Estimates, from a fitted model

Columns: ML-estimated bulk modulus K [GPa]; ML-estimated Debye temperature [kelvins]; ML-estimated formation enthalpy [eV atom⁻¹]; ML-estimated thermal conductivity λ [W/(m K)]; ML-estimated modulus of rigidity [GPa]
Cs3CrCo3AsO9 | 49 270 -1.73 1.5 21.5
MgCr2Se4 | 74 266 -0.93 3.3 27.4
Sr2CaTl2(CuO4)2 | 120 350 -1.79 1.9 50
NaAl0.8Co0.2Ge2O6 | 110 539 -2.28 3.8 56
Sc3SnN | 110 454 -1.30 18 79
La0.92Ce0.08As | 79 261 -1.67 1.8 38.5
Zn2FeH6 | 73 458 -0.03 2.2 40.2
cesium tetrachloroaurate(III) (CsAuCl4) | 12 111 -1.09 0.69 4.86